Surrogate-model predictions

Within ML-estimated r2SCAN+rVV10, ScB₂ (0001) deposited on CrB (021) is found to have an ideal work of separation of 6.69 J/m².
SmRh (100) deposited on Rh (100) was studied in ML-estimated r2SCAN+rVV10, where its ideal work of separation equals 4.6 J/m².
Within ML-estimated r2SCAN+rVV10, P63/mmc Ru(0001) on Pm-3m MgAg(100) is found to have an ideal work of separation of 3.03 J/m².
Cu₂GeTe₃ (101) deposited on PbI₂ (0001) [4H polytype] was studied in ML-estimated r2SCAN+rVV10 (remark: this method failed a lab check: work of separation), where its ideal work of separation equals 0.22 J/m².
Within ML-estimated r2SCAN+rVV10, Fm-3m Ag(100) on Pm-3m RuAl(110) is found to have an ideal work of separation of 2.86 J/m².
Within ML-estimated r2SCAN+rVV10, Pm-3m HoHg(110) on Pca21 ZrO2(110) (remark: this method failed a lab check: work of separation) is found to have an ideal work of separation of 2.56 J/m².
Within ML-estimated r2SCAN+rVV10, cubic HfO₂ (111) deposited on MgGeAs₂ (100) is found to have an ideal work of separation of 0.95 J/m².
Ba₃SnO (100) deposited on Sr₃BiN (100) was studied in ML-estimated r2SCAN+rVV10 (remark: this method failed a lab check: work of separation), where its ideal work of separation equals 1.06 J/m².
Within ML-estimated r2SCAN+rVV10, NbIr₃ (100) deposited on CuAl₂ (211) is found to have an ideal work of separation of 5.35 J/m².
Within ML-estimated r2SCAN+rVV10, LuRh₂ (111) deposited on rhombohedral InSe (0001) (remark: this method failed a lab check: work of separation) is found to have an ideal work of separation of 1.7 J/m².
Au (100) deposited on HoTl (110) was studied in ML-estimated r2SCAN+rVV10, where its ideal work of separation equals 2.75 J/m².
Pt (111) deposited on Ir (100) was studied in ML-estimated r2SCAN+rVV10, where its ideal work of separation equals 4.7 J/m².
Within ML-estimated r2SCAN+rVV10, V₃Ge (110) deposited on AlF₃ (101̄4) (remark: this method failed a lab check: work of separation) is found to have an ideal work of separation of 1.11 J/m².
Within ML-estimated r2SCAN+rVV10, Fd-3m HfW2(111) on R-3m NaRhO2(0001) (remark: this method failed a lab check: work of separation) is found to have an ideal work of separation of 1.83 J/m².
Within ML-estimated r2SCAN+rVV10, BiGaO₃ (001) deposited on NaNO₃ (101̄1) is found to have an ideal work of separation of 0.52 J/m².
Within ML-estimated r2SCAN+rVV10, Ac (111) deposited on TiSe (101̄0) is found to have an ideal work of separation of 1.66 J/m².